Surrogate-model predictions

According to estimated r²SCAN+rVV10, Sr3Sn2O7(100) [Cmcm] on an InGaN2(100) [Pmc21] [wurtzite (11-20)] substrate has a W_sep of 2.2 J/m^2.

At the estimated r²SCAN+rVV10 level, a film of Ca(001) on sinoite-structured Si2N2O(010) (remark: this method failed its lab check) shows a W_sep of 2.4 J/m^2.

At the estimated r²SCAN+rVV10 level, TiAlN2(001) [P4/mmm] [rock salt (100)] on a GdSb(100) [Fm-3m] substrate shows a W_sep of 1.5 J/m^2.

According to estimated r²SCAN+rVV10, ScAlN2(110) [Pmc21] [wurtzite (10-10)] on a RbLaS2(10-11) [R-3m] substrate has a W_sep of 1 J/m^2.

According to estimated r²SCAN+rVV10, NiSi2(111) [Fm-3m] on a BaTe(100) [Fm-3m] substrate (remark: this method failed a lab check: work of separation) has a W_sep of 0.6 J/m^2.

At the estimated r²SCAN+rVV10 level, P42/mnm V8N(110) on P4/nmm TaMoN(001) shows a W_sep of 3.8 J/m^2.

According to estimated r²SCAN+rVV10, Mo5Si3(110) [I4/mcm] on a MgCN2(01-12) [R-3m] substrate (remark: this method failed a lab check: work of separation) has a W_sep of 1.1 J/m^2.

According to estimated r²SCAN+rVV10, HgIn(10-14) [R-3m] on a Cu2SnTe3(010) [Imm2] substrate has a W_sep of 0.8 J/m^2.

According to estimated r²SCAN+rVV10, LiPd(0001) [P-6m2] on an Y2C(10-14) [R-3m] substrate has a W_sep of 2.8 J/m^2.

According to estimated r²SCAN+rVV10, Gd2BiO2(001) [I4/mmm] on a GaAs(110) [F-43m] substrate (remark: this method failed a lab check: work of separation) has a W_sep of 1.8 J/m^2.

According to estimated r²SCAN+rVV10, Ni5Ge3(100) [C2] on a LuNiSb(110) [F-43m] substrate (remark: this method failed a lab check: work of separation) has a W_sep of 2.7 J/m^2.

According to estimated r²SCAN+rVV10, TiTe2(0001) [P-3m1] on a Co(0001) [P63/mmc] substrate has a W_sep of 1.2 J/m^2.

According to estimated r²SCAN+rVV10, NbP(103) [I41md] on a ZnSe(110) [F-43m] substrate (remark: this method failed a lab check: work of separation) has a W_sep of 0.7 J/m^2.

According to estimated r²SCAN+rVV10, CuSe2(001) [Pnnm] on a PbTe(110) [Fm-3m] substrate (remark: this method failed a lab check: work of separation) has a W_sep of 0.5 J/m^2.

According to estimated r²SCAN+rVV10, HoTl(110) [Pm-3m] on a Cr5B3(101) [I4/mcm] substrate has a W_sep of 3.6 J/m^2.

At the estimated r²SCAN+rVV10 level, Cu2MgSiSe4(110) [Pmn21] on an Ag3PSe4(110) [Pmn21] substrate shows a W_sep of 0.6 J/m^2.